Approximate values from a learned model for real and hypothetical materials (not first-principles results)

When amorphous Si₀.₅₆B₀.₄₄O₀.₅₄₈N₀.₈₂₂ is calculated with ML-r2SCAN+rVV10 (remark: a learned potential made the glass), the ΔE_form is -1.6 eV atom⁻¹.

We ran ML-r2SCAN+rVV10 on the (11-20) surface of Al(H2PO4)3 (R3c) and found that its γ_surf is 0.5 J m-2.

We ran ML-r2SCAN+rVV10 on BaSiAg3BTeSe5 (Cm) (remark: without LO-TO splitting) and found that its maximum zone-center phonon frequency (no LO-TO splitting) is 625 1/cm.

We ran ML-DFT (r2SCAN) on rhombohedral Mg₃Sc₂₀Zn₂Sn₁₀Au₅ (R3̄m, rhombohedral) and found that its ω_p is 1.8 eV.

We ran ML-DFT (r2SCAN) on rhombohedral ScTi₂W₃C₆ (R3m, rhombohedral) and found that its resistivity ρ at 300 K is 89 μΩ·cm.

We ran ML-r2SCAN with HSE06's shift on amorphous Zr42Ti39Hf19 oxide (remark: a learned potential made the glass; this method failed a lab check) and found that its estimated Tauc gap is 4.3 eV.

When 1L GeSe in contact with NiSi₂ (111) is calculated with ML-r2SCAN+rVV10, the unrelaxed work of separation W_sep is 1.1 J m-2.

When the (0001) surface of KCr3Ir6 (P63/m) is calculated with an ML model of the study of adsorption in HSE06 (starting from r2SCAN's structures), the DFT-HSE06 adsorption energy of atomic hydrogen is -0.4 eV.

When orthorhombic SbOBr (Ibam, orthorhombic) is calculated with ML-r2SCAN+rVV10, the formation energy is -1.1 eV atom⁻¹.

We ran ML-DFT (r2SCAN) on tetragonal TaAl₄ (I4/mmm, tetragonal) and found that its estimated VBM–CBM gap is 0.0 eV.

We ran ML-r2SCAN+U on orthorhombic UAl₃O₁₀ (Fddd, orthorhombic) and found that its estimated VBM–CBM gap is 1.7 eV.

When triclinic Ti₁₈Fe₃Mo₄Ir₁₇Pt₂ (P1, triclinic) is calculated with ML-DFT (r2SCAN), the estimated VBM–CBM gap is 0.0 eV.

We ran ML-r2SCAN+rVV10 with HSE06 band edges on 1L SnSe in contact with Ir (100) (remark: this method failed a lab check) and found that its φ_Bn is 0.6 eV.

When triclinic Cs₄Rb₄TiMn₂Te₄At₆ (P1̄, triclinic) is calculated with ML-hybrid DFT (HSE06), the estimated VBM–CBM gap is 2.3 eV.

When the Ge–In₀.₁₂₅Ga₀.₈₇₅As₀.₅₆₂₅P₀.₄₃₇₅ heterointerface grown on GaAs(001) is calculated with ML-HSE06+SOC (remark: this method failed a lab check), the valence band discontinuity ΔE_v (positive if higher in Ge) is 0.7 eV.

We ran ML-DFT (r2SCAN) on Ti4Mo2C3P3 (C2/c) and found that its resistivity ρ at 300 K is 46 μΩ·cm.

When orthorhombic CaLaAgTe₂S (Cmcm, orthorhombic) is calculated with ML-r2SCAN+rVV10, the hole effective mass m_p* is 0.8 m₀.

When the (001) surface of La7ScSe8S4 (P1) is calculated with ML-r2SCAN+rVV10, the valence band maximum below the vacuum level is 5.6 eV.

When KNd2AlGeS5 (P63) is calculated with ML-DFT (r2SCAN), the high-frequency dielectric constant ε_∞ (r2SCAN) is 6.5.

We ran ML-r2SCAN+rVV10 with HSE06 band edges on CuPd(110) on YAlO3(010) (orthorhombic perovskite structure) and found that its φ_Bn is 4.4 eV.

We ran ML-DFT (r2SCAN) on Ti in the Pd matrix (T = 600 K) and found that its GB segregation free energy is 0.0 eV.

When Ba vacancy migration in cubic Ba₃CaPd (Pm3̄m, cubic) (path: the easiest) is calculated with ML-r2SCAN on a learned potential's paths, the E_m is 0.4 eV.

When the GaSb–In₀.₁₈₇₅Al₀.₁₂₅Ga₀.₆₈₇₅Sb heterointerface grown on InAs(001) is calculated with ML-HSE06+SOC (remark: this method failed a lab check), the valence band discontinuity ΔE_v (positive if higher in GaSb) is 0.0 eV.

We ran ML-HSE06+SOC on the Al₀.₂₅Ga₀.₇₅As₀.₁₈₇₅P₀.₈₁₂₅–AlP heterointerface grown on Al₀.₆₈₇₅Ga₀.₃₁₂₅P(001) (remark: this method failed a lab check) and found that its valence band discontinuity ΔE_v (positive if higher in Al₀.₂₅Ga₀.₇₅As₀.₁₈₇₅P₀.₈₁₂₅) is 0.6 eV.

We ran ML-r2SCAN+rVV10 with HSE06 band edges on cubic BaO (100) contacted by cubic Ir (111) (remark: this method failed a lab check) and found that its φ_Bn is 1.6 eV.

We ran ML-r2SCAN+rVV10 on amorphous Zn₆₁N₃₉ (ρ = 2.362 g/cm³) (remark: a learned potential made the glass) and found that its ΔE_form is -0.1 eV atom⁻¹.

When YIr₂ on Ga₂AsSb (001) is calculated with ML-r2SCAN with HSE06 band edges (remark: this method failed a lab check), the φ_Bn is -0.1 eV.

We ran ML-r2SCAN, quasi-harmonic to first order on Pd8AlSe2 (C2/m) and found that its average linear CTE at 300 K (r2SCAN) is 15 ppm/°C.

We ran ML-r2SCAN+rVV10 on monoclinic PdHfTe₂ (P2₁/c, monoclinic) and found that its hole effective mass m_p* is 0.6 m₀.

When orthorhombic FeAs(P₂O₇)₂ (Cmm2, orthorhombic) is calculated with ML-r2SCAN+U (remark: without LO-TO splitting), the maximum zone-center phonon frequency (no LO-TO splitting) is 1332 1/cm.

When ThCu2Ga3 (P6/mmm) is calculated with ML-DFT (r2SCAN), the estimated VBM–CBM gap is 0.0 eV.

When W₃Cr deposited on a-Al₂O₃ is calculated with ML-DFT (r2SCAN) (remark: a learned potential made the glass), the unrelaxed work of separation is 2.5 J m-2.